These calculated values have been blurred a little, so none is exact

InGaZnO4 in P2/m, complex of Al in place of one Zn atom and substitutional Ga on the Zn sublattice, an ordered alloy by approximate HSE06 → equilibrium binding energy at the valence band's top -0.38 eV
zinc-blende BAs, Fe interstitial carrying total charge 0, unpaired electrons: 2 by approximate r2SCAN → migration barrier (in all three dimensions) 2.41 eV
wurtzite GaN, N vacancy beside S at a N site by approximate HSE06 → charge-conserving binding energy for S_N(+1) + v_N(-1) → S_N–v_N(0) 1.08 eV
monoclinic ZrO2, aluminum on the zirconium site paired with chlorine substituting for oxygen by approximate HSE06 → transition level above valence band (0/-1) 5.74 eV